Calculated results with some random noise added

Q: What does approximate HSE06 give for He(i), q = 0 in β-Si3N4?
A: The activation energy for migration (along [0 0 1]) is 0.49 eV.

Q: What does approximate HSE06 give for interstitial In atoms with charge +1 in monoclinic HfO2?
A: The diffusion barrier (within the (1 0 0) plane) is 2.02 eV.

Task: estimate the approximate HSE06 result for the +4 state of diffusing C interstitials in HfSiO4 in I41/amd (zircon-type).
Answer: migration barrier (along [0 0 1]) 1.43 eV

Q: What does approximate r2SCAN give for S on the O site paired with a O vacancy, q = +2 in Al2O3 in C2/m (θ-phase)?
A: The rate-limiting migration barrier (along [0 1 0]) is 1.95 eV.

Task: estimate the approximate r2SCAN result for the +1 state of Cr(i) in SiGe, ordered as zinc blende (the real alloy is random) (unpaired electrons: 5).
Answer: migration enthalpy (in all three dimensions) 0.71 eV

Q: What does approximate r2SCAN give for Au(i), q = +3 in rhombohedral LaAlO3?
A: The kinetic barrier to long-range diffusion (in all three dimensions) is 3.14 eV.

Q: What does approximate r2SCAN give for substitutional Cl on the O sublattice diffusing with a O vacancy in charge state +3 in SrTiO3 (tetragonal) (remark: The guest and the vacancy have formal charges of one sign, so they may repel, and be kept together only by the definition)?
A: The rate-limiting migration barrier (in all three dimensions) is 0.95 eV.

Task: estimate the approximate HSE06 result for the -2 state of vacancy-assisted Be on Zn sites (with V_Zn) in ZnO (wurtzite).
Answer: migration barrier (in all three dimensions) 1.91 eV